These calculated values have been blurred a little, so none is exact

formula & symmetry & case & method & remark & result \\
\hline
GeO2 & - & interstitial K in the +1 charge state, rutile & approximate r2SCAN & - & migration barrier (along [0 0 1]) 0.34 eV \\
diamond cubic Si & Fd-3m & B-on-Si substitution next to one Al atom in place of a host Si atom & approximate HSE06 & - & binding energy evaluated at mid-gap 0.05 eV \\
monoclinic HfO2 & P21/c & copper interstitial beside a Ca_Hf substitution & approximate HSE06 & - & pair binding energy (Ca_Hf(-1) + Cu_i(+2) → Ca_Hf–Cu_i(+1)) 1.19 eV \\
β-Ga2O3 & C2/m & Al on Ga's site next to a vacancy of Ga & approximate HSE06 & Al_Ga–v_Ga(+1) can rearrange into a lower defect; Al_Ga–v_Ga can rearrange into a lower defect; v_Ga(+1) can rearrange into a lower defect; the host may rearrange around v_Ga(+1); v_Ga can rearrange into a lower defect & defect-pair binding energy for Al_Ga(0) + v_Ga(+1) → Al_Ga–v_Ga(+1) -0.95 eV \\
HfZrO4 & Pc & Ti on Hf's site next to interstitial H, an ordered alloy & approximate HSE06 & - & binding energy (positive if they attract) (Ti_Hf(-2) + H_i(-1) → Ti_Hf–H_i(-3)) -0.36 eV \\
zircon, ZrSiO4 & - & nearest-neighbour pair of La substituting for Zr and a single F atom replacing O & approximate HSE06 & - & binding energy with pair and constituents neutral 5.77 eV \\
wurtzite AlN & - & Ga in place of one Al atom next to the Al vacancy & approximate HSE06 & Ga_Al–v_Al can rearrange into a lower defect & position of the +1/0 level above the VBM 1.08 eV \\
rutile SnO2 & P42/mnm & oxygen vacancy & approximate HSE06 & - & ε(+1/0) referenced to the valence band edge 2.26 eV \\
GaP & F-43m & -1 state of mobile interstitial As, zinc-blende & approximate r2SCAN & - & hopping barrier for long-range diffusion (in all three dimensions) 1.03 eV \\
α-Al2O3 & R-3c & nearest-neighbour pair of Ge at a site normally held by Al and a single O vacancy & approximate HSE06 & Ge_Al–v_O can rearrange into a lower defect & pair binding energy at total charge +1 1.85 eV \\
Y2O3 & Ia-3 & +4 state of mobile interstitial C, bixbyite & approximate r2SCAN & - & rate-limiting migration barrier (in all three dimensions) 1.96 eV \\
InGaZnO4 & P2/m & W on the In sublattice paired with a vacancy left by a missing Ga atom at nearest-neighbour distance, an ordered alloy & approximate HSE06 & W_In–v_Ga(0) can rearrange into a lower defect; W_In–v_Ga can rearrange into a lower defect & transition level for +1/0 relative to the VBM 1.51 eV \\
CaF2 & Fm-3m & As(i) carrying total charge +3, fluorite-type & approximate r2SCAN & 3 of the search's elastic bands or relaxations gave no result, which could hide a lower path; r2SCAN's barrier changed by -0.37 eV from the smaller supercell to the larger, so it may not be converged in the cell's size; The lowest form's or the saddle's largest moves, in the smaller cell and then in HSE06, add up to over 0.8 Å, so HSE06's value is less sure & migration barrier (in all three dimensions) 3.1 eV \\
bixbyite In2O3 & Ia-3 & Ga_In-F_i pair & approximate HSE06 & Ga_In–F_i can rearrange into a lower defect; F_i can rearrange into a lower defect & binding energy (positive if they attract) (between neutral defects) 0.66 eV \\
diamond-cubic Ge & Fd-3m & S at a site normally held by Ge with the Si-on-Ge substitution as its nearest neighbour & approximate HSE06 & at or just beyond a band edge in HSE06 & 0/-1 transition level relative to the CBM (downward) -0.44 eV \\
CdTe & - & C_i, q = 0, zinc-blende, unpaired electrons: 2 & approximate r2SCAN & If the spin changes on the way, to 0 unpaired electrons, the barrier in r2SCAN could be as low as 0.78 eV; If the spin changes on the way, to 0 unpaired electrons, the barrier in HSE06 could be as low as 0.80 eV & kinetic barrier to long-range diffusion (in all three dimensions) 1.13 eV \\
hafnon (HfSiO4) & - & Y in place of one Hf atom beside a F atom occupying an O site & approximate HSE06 & - & association energy for F_O(+1) + Y_Hf(-1) → F_O–Y_Hf(0) 0.98 eV \\
4H-SiC & - & N interstitial directly beside an extra N atom between lattice sites & approximate HSE06 & N_i can rearrange into a lower defect & charge-neutral pair binding energy 2.75 eV \\
β-Si3N4 & - & B_Si-B_Si complex & approximate HSE06 & - & binding energy with the Fermi level at mid-gap -0.76 eV \\
CoSi2 & - & In_Co + V_Co complex, fluorite-type & approximate r2SCAN & - & migration barrier (in all three dimensions) 3.34 eV \\
wurtzite GaN & - & lithium atom occupying a gallium site beside a boron atom occupying a gallium site & approximate HSE06 & - & fixed-charge binding energy for B_Ga(0) + Li_Ga(-2) → B_Ga–Li_Ga(-2) -0.18 eV \\
A-type La2O3 & - & complex of a F_O substitution and germanium at a lanthanum site & approximate HSE06 & - & binding energy associated with F_O(+1) + Ge_La(+1) → F_O–Ge_La(+2) -0.15 eV \\
zinc-blende GaAs & F-43m & single Cu atom replacing Ga in the first coordination shell of the C_As substitutional defect & approximate HSE06 & - & charge-conserving binding energy for C_As(-1) + Cu_Ga(-1) → C_As–Cu_Ga(-2) -0.45 eV \\
zinc-blende InP & - & substitutional Zn on the In site adjacent to a vacancy left by a missing P atom & approximate HSE06 & - & binding energy (positive if they attract) (Zn_In(-1) + v_P(+1) → Zn_In–v_P(0)) 0.85 eV \\
sphalerite ZnTe & - & nearest-neighbour pair of the P_Te substitutional defect and a vacant Te site & approximate HSE06 & P_Te–v_Te can rearrange into a lower defect; v_Te can rearrange into a lower defect & binding energy of the pair in charge state +1 1.01 eV \\
monoclinic ZrO2 & - & Sr_Zr-Ti_Zr pair & approximate HSE06 & - & binding energy of the complex formed via Sr_Zr(-2) + Ti_Zr(0) → Sr_Zr–Ti_Zr(-2) 0.31 eV \\
α-quartz SiO2 & P3221 & interstitial F atom with Hf occupying one Si site as its nearest neighbour & approximate HSE06 & Hf_Si–F_i can rearrange into a lower defect; F_i can rearrange into a lower defect & charge-conserving binding energy for Hf_Si(0) + F_i(-1) → Hf_Si–F_i(-1) 1.21 eV \\
Cu2O & Pn-3m & Al on interstitial sites with charge +3, cuprite & approximate r2SCAN & r2SCAN's barrier changed by +0.39 eV from the smaller supercell to the larger, so it may not be converged in the cell's size; The lowest form's or the saddle's largest moves, in the smaller cell and then in HSE06, add up to over 0.8 Å, so HSE06's value is less sure & migration barrier (in all three dimensions) 1.18 eV \\
rock-salt MgO & - & fluorine substituting for oxygen paired with a hydrogen interstitial & approximate HSE06 & - & complex binding energy, F_O(+1) + H_i(+1) → F_O–H_i(+2) -0.36 eV \\
TaC & - & Zn_Ta–V_Ta pair, rock-salt & approximate r2SCAN & The lowest form has the vacancy as far from the guest as the definition allows, so they may repel, and be kept together only by the definition & migration barrier (in all three dimensions) 4.45 eV \\
rhombohedral perovskite LaAlO3 & - & nearest-neighbour pair of Mg occupying one Al site and the F-on-O substitution & approximate HSE06 & - & binding energy for all-neutral constituents 5.45 eV \\
SnO & P4/nmm & migration of interstitial zinc, tetragonal, charge +2 & approximate r2SCAN & - & long-range migration barrier (within the (0 0 1) plane) 0.7 eV \\